# Surrogate-model predictions (not simulated directly)

Calculations on PdNiGa2 in Cmcm with ML-DFT (r2SCAN) yield an E_form of -0.5 eV atom⁻¹.
With ML-DFT (r2SCAN), we obtain for CaZr7O15 in P-31m, trigonal a valence-band hole effective mass of 2.6 mₑ.
With ML-RPBE, we obtain for the (013) surface of Ti2CoN in Imm2 an Ead of H using RPBE of -0.8 eV.
With ML-r2SCAN+rVV10, we obtain for I-42m Cu2ZnGeSe4(001) on I4/mmm Bi2O2Te(112) (remark: this method failed a lab check) a work of separation (WoS) of 0.6 J m⁻².
With ML-r2SCAN+rVV10 with HSE06 band edges, we obtain for a Zn-on-In substitution (ZnIn) in AlIn3Sb4 in P6_3mc, hexagonal (remark: further charges may be stable) a (0/-1) CTL above the VBM of 0.0 eV.
With ML-DFT (r2SCAN), we obtain for MgIr4Zn2Ga in P4/mmm, tetragonal a modulus of rigidity (G) of 103 GPa.
With ML-r2SCAN+rVV10, we obtain for orthorhombic AgCu2PS4 (010) grown on tetragonal HfSiO4 (110) (remark: this method failed a lab check) a work of separation (WoS) of 0.4 J m⁻².
With ML-DFT (r2SCAN), we obtain for a stack with a mixed oxide of lutetium (75%) and cerium (25%) between amorphous SiO2 and amorphous HfO2 (remark: a learned potential made the glass; this method failed a lab check; the HfO2 is largely crystalline) a threshold voltage shift of -0.32 V.